Machine-learning estimates, not calculations

When bcc Li(110) on an orthorhombic perovskite NaMgF₃(001) substrate is calculated with ML-r²SCAN+rVV10 (remark: this method failed a lab check: work of separation), the work of separation W_sep is 0.67 J/m².
When rutile IrO₂(100) on a cubic NbC(100) substrate is calculated with ML-r²SCAN+rVV10, the work of separation W_sep is 2.92 J/m².
We ran ML-r²SCAN+rVV10 on Pbcn V2C(110) on P-62m TaN(10-10) and found that its work of separation W_sep is 4.83 J/m².
When the Ba(110)/Si-terminated FeSi-type CoSi(111) interface is calculated with ML-r²SCAN+rVV10 (remark: this method has passed no lab check, and failed one on pairs that react), the work of separation W_sep is 2.5 J/m².
We ran ML-r²SCAN+rVV10 on trigonal Ag₂F(10-10) on an antiperovskite Ti₃AlN(110) substrate and found that its work of separation W_sep is 3.96 J/m².
We ran ML-r²SCAN+rVV10 on tetragonal Pd₄S(100) on a B2 YAg(110) substrate and found that its work of separation W_sep is 3.85 J/m².
When P6/mmm HfB2(10-11) on R-3c Ga2O3(10-11) is calculated with ML-r²SCAN+rVV10 (remark: this method failed a lab check: work of separation), the work of separation W_sep is 2.57 J/m².
When cubic Sc₃InN(110) on a cubic TiC(100) substrate is calculated with ML-r²SCAN+rVV10, the work of separation W_sep is 1.89 J/m².